Estimates from a network trained on simulations for known or invented materials (not first-principles results)

Sn₃WO₆ (space group C2/c, no. 15), interstitial Ag (Agᵢ) by an ML model of the study of a defect (r2SCAN+rVV10, against HSE06's band edges) (remark: further charges may be stable) => formation energy of the defect with the Fermi level at mid-gap, under growth conditions that favour it 0.66 eV
non-crystalline Bi₀.₉₂Al₀.₀₈O₀.₆₇N₀.₅₅ by ML-r2SCAN+rVV10 (remark: a learned potential made the glass) => E 46.7 GPa
CaTiO₃–CaHfO₃ heterointerface on BiSc₀.₂₅Lu₀.₇₅O₃(001) by an ML model of a dielectric-dependent hybrid with spin–orbit coupling (remark: this method failed a lab check) => barrier height for holes going from CaTiO₃ to CaHfO₃ 0.71 eV
BiIrSe₃ (space group Pnma, no. 62) by ML-r2SCAN => CBM effective mass 0.55 m_0
PtAl in contact with SiO₂ by ML-r2SCAN (remark: a learned potential made the glass; this method failed a lab check) => metal gate effective work function 4.20 eV
orthorhombic perovskite BaTiO₃(100)/monoclinic Ga₂O₃(100) heterostructure by ML-r2SCAN+rVV10 with HSE06 band edges => barrier height for holes going from BaTiO₃ to Ga₂O₃ 0.30 eV
BaBe₂(AlS₃)₂ (space group Fddd, no. 70) by ML-HSE06 => predicted band-gap energy 4.09 eV
magnesium tungstate (MgWO₄) (space group I4₁/a, no. 88) by ML-r2SCANh => optical dielectric constant 3.82